These calculated values have been blurred a little, so none is exact.

Approximate r2SCAN+rVV10 | I4/mcm Fe2B(001) on I41md NbAs(001) | work of interfacial separation | 5.43 J/m2
In the approximate r2SCAN+rVV10 description of Imma MgB7(010) on Cmc21 BaZnF4(010), the work of interfacial separation is about 1.42 J/m2.
Approximate r2SCAN+rVV10 | Ba2OTe (001) with a Lu2O3 (100) overlayer | work of interfacial separation | about 0.65 J/m2
For Ir(111) on HfO2(110) (polar orthorhombic hafnia structure) (remark: this method failed a lab check: a work of adhesion's change between two substrates), the work of separation (WoS) expected from approximate r2SCAN+rVV10 is 1.74 J/m2.
The value we adopt for the approximate r2SCAN+rVV10 work of interfacial separation of P63/mmc MoTe2(0001) on R-3m UO2F2(0001) is 0.37 J/m2.
The approximate r2SCAN+rVV10 functional places the work of interfacial separation for P63/mmc WS2(0001) on P42/mnm TiO2(101) at 0.01 J/m2.
